Predictions of a model fitted to DFT for possibly hypothetical materials

Within ML-r²SCAN, Mg3Au2B2 (space group #15) is found to have a density of 7.6 g/cm³.
Within ML-r²SCAN, Ir2W3 (space group #167) is found to have a density of 19 g/cm³.